Surrogate-model predictions

- monoclinic HfO2 (space group P21/c), Sr on Hf's site next to interstitial Fe: surrogate HSE pair binding energy ((Sr_Hf–Fe_i)^{•••} from Sr_Hf^{×} + Fe_i^{•••}, positive means attraction) 0.91 eV
- wurtzite GaN, defect pair of an Ag-on-Ga substitution and a Mg-on-Ga substitution (Ag_Ga–Mg_Ga): estimated HSE pair binding energy ((Ag_Ga–Mg_Ga)′′ from Ag_Ga′ + Mg_Ga′, positive means attraction) -0.23 eV